Crystal; Symmetry; Theory; Spectral reflectance R(λ) at 650 nm [%]
Ta₂Zn₅; #38; ML-r2SCAN; 56.9
Ga₂Ti₂Ba₃O₇; #8; ML-r2SCAN; 25.6
Ag₈Co₂Zn₂ZrHfCa₃; #187; ML-r2SCAN; 61.6
Au3Sb; Cm; ML-r2SCAN; 70.1